Machine-learning estimates, not calculations

Within surrogate r²SCAN+rVV10, AgMg(110) on a B-terminated aluminium diboride-structured MgB2(10−14) substrate (remark: this method has passed no lab check, and failed one on pairs that react) is found to have a work of separation of 1.75 J/m².

Within surrogate r²SCAN+rVV10, Im-3m K(100) on R32 Ni3Se2(10-11) is found to have a work of separation of 1.09 J/m².

Within surrogate r²SCAN+rVV10, Ce(111) on WC-ended W2C(110) (ζ-Fe2N structure) (remark: this method has passed no lab check, and failed one on pairs that react) is found to have a work of separation of 4.27 J/m².

Within surrogate r²SCAN+rVV10, the BaAg2(112)/Ag2BaGeS4(110) interface (remark: this method failed a lab check: work of separation) is found to have a work of separation of 1.56 J/m².

Within surrogate r²SCAN+rVV10, Fm-3m ThN(100) on Pnma SrH2(100) (remark: this method failed a lab check: work of separation) is found to have a work of separation of 1.24 J/m².

Fm-3m DyH2(111) on Pm-3m ScRh3(111) was studied in surrogate r²SCAN+rVV10, where its work of separation equals 2.64 J/m².

P63/m Nb3Se4(10-10) on Fm-3m Co2FeAl(110) was studied in surrogate r²SCAN+rVV10, where its work of separation equals 1.93 J/m².

the RuAl(110)/Co2MnSn(100) interface was studied in surrogate r²SCAN+rVV10, where its work of separation equals 4.39 J/m².

Within surrogate r²SCAN+rVV10, the ThRh3(111)/Bi4Se3(0001) interface is found to have a work of separation of 1.97 J/m².

the AlB2-type YSi2(11-20)/SrGa2Te4(010) interface was studied in surrogate r²SCAN+rVV10 (remark: this method failed a lab check: work of separation), where its work of separation equals 0.53 J/m².

Within surrogate r²SCAN+rVV10, the TaB2(10-11)/Ba2BiSbO6(11-20) interface (remark: this method failed a lab check: work of separation) is found to have a work of separation of 1.76 J/m².

Within surrogate r²SCAN+rVV10, the La10Si8O3(10-10)/CoPt(101) interface is found to have a work of separation of 3.12 J/m².